Machine-learning estimates, not calculations

* SnO (space group P4/nmm), Cr_int with charge +3, tetragonal: estimated r2SCAN hopping barrier for long-range diffusion 1.05 eV
* sapphire (Al2O3), nearest-neighbor pair of Ni substituting for Al and Ga at an Al site: estimated HSE06 binding energy (positive if they attract) (between neutral defects) -0.02 eV
* bixbyite In2O3, nearest-neighbor pair of La replacing an In atom and C at an In site: ML-HSE06 (remark: shallow levels aren't counted) +2/+1 level, VBM-referenced 0.54 eV
* baddeleyite-type HfO2, Al on Hf's site next to interstitial O: ML-predicted HSE06 defect-pair binding energy for Al_Hf(0) + O_i(+2) → Al_Hf–O_i(+2) 1.24 eV
* wurtzite GaN, interstitial H next to interstitial Ni: ML-estimated HSE06 energy lowering upon pairing, H_i(+1) + Ni_i(+2) → H_i–Ni_i(+3) -0.9 eV
* α-quartz SiO2, vacancy on the Si sublattice directly beside an extra Cu atom between lattice sites: ML-estimated HSE06 equilibrium binding energy at mid-gap 4.48 eV
* β-Si3N4, Ta substituting for Si adjacent to a single S atom replacing N: ML-predicted HSE06 pair binding energy (S_N(+1) + Ta_Si(-1) → S_N–Ta_Si(0)) 1.74 eV
* wurtzite BeO, nearest-neighbor pair of an extra, interstitial Li atom and a Re_Be substitution: ML-HSE06 (remark: shallow levels aren't counted) ε(-2/-4) referenced to the valence band edge 9.57 eV
* zinc-blende GaAs (space group F-43m), nearest-neighbour pair of one Na atom in place of a host Ga atom and B on the Ga sublattice: surrogate HSE06 binding energy with pair and constituents neutral 0.36 eV
* cubic InP (space group F-43m), single Li atom replacing In and the Se_P substitutional defect on neighbouring sites: ML-estimated HSE06 binding energy (positive if they attract) (Fermi level at mid-gap) 1.01 eV
* cuprite Cu2O, N substituting for O directly beside the Al-on-Cu substitution: ML-predicted HSE06 binding energy (attraction positive) for Al_Cu(0) + N_O(-1) → Al_Cu–N_O(-1) 0.26 eV
* CuAu-I ordered InGaAs2 (space group P-4m2), complex of a vacancy on the Ga site and an extra, interstitial Co atom, an ordered alloy: surrogate HSE06 reaction energy gain for v_Ga(-1) + Co_i(+1) → v_Ga–Co_i(0) 1.73 eV